Surrogate-model predictions

crystal	method	work of separation W_sep [J/m2]
C2/c LiTa3O8(110) on Pnma Ca2Si(001)	ML-r2SCAN+rVV10	1.55